Throughout this document, values are a machine-learned model's estimates of what the named functional would produce, not calculations or measurements. Some random noise has been added.

Within surrogate HSE06, the pair dissociation energy (energy needed to split the neutral pair into isolated neutral defects) for the Cd vacancy directly beside Pt substituting for Cd in zinc-blende CdTe comes to 0.9 eV.
Question: For Ni(001) bonded to RuO2(110) (rutile structure) with C impurities at 1.1e15 cm⁻² in between (remark: not checked against measurements), what is the work of adhesion (energy per area to part the interface into relaxed surfaces, leaving the impurity where the energy is lower) in surrogate r2SCAN? Answer: 1.3 J/m².
The surrogate HSE06 result for the binding energy (separated minus paired, all defects neutral) of the F interstitial and an interstitial Pt atom side by side in TiO2 (P42/mnm) is 3.23 eV.
Here the interfacial work of separation for Bi(0001) in contact with A-type sesquioxide-type La2O3(0001) across an interface containing N at a coverage of 0.57 ML (remark: not checked against measurements) is given by surrogate r2SCAN as 0.1 J/m².
For the pairing energy (isolated neutral defects minus neutral pair, positive if bound) for substitutional Al on the Y site and a vacancy left by a missing Y atom on neighbouring sites in bixbyite Y2O3, the surrogate HSE06 value is 0.1 eV.
With exchange and correlation described by surrogate HSE06, the binding energy (energy released when two neutral defects form a neutral pair) for β-Ga2O3 containing Bi on the Ga sublattice and a single As atom replacing O as nearest neighbours is 2.3 eV.
